Estimates for ideal, clean interfaces

ML-r2SCAN+rVV10 gives P6/mmm TaB2(10-11) on Pm-3m YAg(111) a work of separation (WoS) of 2.57 J m⁻². ML-r2SCAN+rVV10 gives a cubic YIr2(111)/Cu3Au-type HfIr3(111) stack a work of separation (WoS) of 4.71 J m⁻². ML-r2SCAN+rVV10 predicts that a tetragonal FeNi(001)/hexagonal cobalt(10-10) stack has a work of separation (WoS) of 5.74 J m⁻². ML-r2SCAN+rVV10 predicts that I41/amd ThSiO4(100) on Cmc21 Ag2GeS3(110) has a work of separation (WoS) of 0.76 J m⁻². ML-r2SCAN+rVV10 gives a cubic titanium nitride (100)/L12 PaIr3(100) stack a work of separation (WoS) of 2.77 J m⁻². ML-r2SCAN+rVV10 predicts that a cubic copper(I) chloride (100)/cubic barium fluoride (111) stack has a work of separation (WoS) of 0.4 J m⁻². ML-r2SCAN+rVV10 predicts that I-42d MgSiAs2(001) on P4/nmm LaOF(001) has a work of separation (WoS) of 1.37 J m⁻². ML-r2SCAN+rVV10 gives CuAu(101) on top of Ti-terminated Ti2AlC(0001) (remark: this method has passed no lab check, and failed one on pairs that react) an interfacial cleavage energy of 4.03 J m⁻². ML-r2SCAN+rVV10 predicts that P63/mmc SrAgP(0001) on P-6m2 GaSe(0001) has a work of separation (WoS) of 0.61 J m⁻². ML-r2SCAN+rVV10 predicts that a cubic ZrMo2(110)/orthorhombic magnesium silicon nitride (010) stack (remark: this method failed a lab check: work of separation) has a work of separation (WoS) of 2.59 J m⁻². ML-r2SCAN+rVV10 predicts that calcium(111) on top of C-terminated ditungsten carbide (110) (remark: this method has passed no lab check, and failed one on pairs that react) has an interfacial cleavage energy of 2.73 J m⁻². ML-r2SCAN+rVV10 predicts that a cubic V3Sb(110)/orthorhombic lead bromide (100) stack (remark: this method failed a lab check: work of separation) has a work of separation (WoS) of 1.8 J m⁻². ML-r2SCAN+rVV10 gives a tetragonal tungsten monoboride (112)/face-centered cubic aluminum(100) stack a work of separation (WoS) of 3.07 J m⁻². ML-r2SCAN+rVV10 predicts that a hexagonal nickel antimonide (10-11)/face-centered cubic palladium(110) stack has a work of separation (WoS) of 3.29 J m⁻². ML-r2SCAN+rVV10 gives iron(110) on top of iridium oxide (100) (remark: this method has passed no lab check, and failed one on pairs that react) an interfacial cleavage energy of 3.92 J m⁻². ML-r2SCAN+rVV10 gives an orthorhombic disilicon dinitride oxide (010)/rhombohedral nickel titanate (0001) stack a work of separation (WoS) of 2.18 J m⁻².